# Values estimated by a neural network for materials that may not exist

When Hf6CoIrCN [P-6] is calculated with ML-r²SCAN, quasi-harmonic to first order, the average linear CTE at 300 K (r2SCAN) is 7.0 ppm/°C. When Sn on In's site in AgInS2 [R-3m] (in the growth that favours it most) is calculated with ML-r²SCAN with HSE06 band edges (remark: further charges may be stable), the formation energy ΔE_f with the Fermi level at the center of the bandgap is -0.15 eV.